Predictions of a model fitted to DFT for possibly hypothetical materials (not first-principles results).

At the ML-DFT-r2SCAN level, Zr3RhPt2Zn2Al (Amm2) shows a formation energy of -0.9 eV/atom.

According to ML-r²SCAN+rVV10, P21/c As2Se3(010) on Cmcm BaPdS2(110), fit 2 (remark: this method failed a lab check) has a work of separation of 0.4 J/m².